Output of a DFT surrogate for materials that may not exist (not simulated directly).

[ML-r2SCAN+rVV10 with HSE06 band edges] tetragonal Y₂BiO₂ (101)/cubic AlP (110) (remark: this method failed a lab check): Schottky barrier height for electrons = 0.7 eV
[ML-r2SCAN+rVV10] tetragonal Lu₂HgSiO₆ [P4₂/nnm]: electron effective mass m* = 0.5 m0
[ML-r2SCAN+rVV10] Nb (100)/single-layer MoSi₂N₄: rigid work of separation = 0.8 J/m²
[ML-r2SCAN meta-GGA] rhombohedral BeGaAlO₄ [R3̄], (0001) surface plane: specific surface energy = 1.4 J/m²
[ML-r2SCAN meta-GGA] Ti4C2As [Cmcm], neutral Ti vacancy, Ti-rich: ΔEf = 3.5 eV
[ML-r2SCAN+rVV10] Pd (001)/LiCl (110) interface (remark: this method failed a lab check): work of interfacial separation per unit area = 0.8 J/m²
[ML-r2SCAN+U+rVV10] trigonal CuTcO₄ [P3₁21], (101̄1) surface plane: specific surface energy = 0.3 J/m²
[ML-r2SCAN meta-GGA] ZnGa3SiO7 [Pnna]: enthalpy of formation = -2.1 eV atom⁻¹
[ML-r2SCAN+rVV10] monoclinic AlB₁₅Se₁₆ [Cm] (remark: without LO-TO splitting): highest Γ-point phonon frequency = 971 cm-1
[ML-r2SCAN+rVV10] BaGaBi2 [Cccm]: estimated band gap Eg = 0.0 eV
[ML-HSE06 hybrid DFT] tetragonal Ag₂BeSnO₄ [I4̄], Sn vacancy (remark: further charges may be stable): (+/0) thermodynamic transition level above the valence band edge = 0.6 eV
[ML-r2SCAN meta-GGA] cubic Ti₃VAlGe₇ [F4̄3m]: shear modulus G = 79 GPa
[ML-r2SCAN meta-GGA] tetragonal Ca₂Y₄Mg₃Pt₁₅ [I4̄2m]: free-carrier plasma frequency = 2.8 eV
[ML-r2SCAN+rVV10] P63/mmc Mg(10-11) on F-43m CuI(110) (remark: this method failed a lab check): interface separation energy = 0.7 J/m²
[an ML model of a dielectric-dependent hybrid with spin–orbit coupling] β-(InₓGa₁₋ₓ)₂O₃ (x = 0.125)/β-AlₓIn₁₋ₓGaO₃ (x = 0.5) heterojunction, (001) orientation, at the in-plane lattice constant of β-Al₀.₇₅In₀.₂₅GaO₃ (remark: this method failed a lab check): conduction-band offset (β-Al₀.₅In₀.₅GaO₃ minus β-In₀.₂₅Ga₁.₇₅O₃) = 0.1 eV
[ML-r2SCAN meta-GGA] monoclinic Ti₂In₂B₃ [C2/m], (311̄) surface plane: WF = 4.2 eV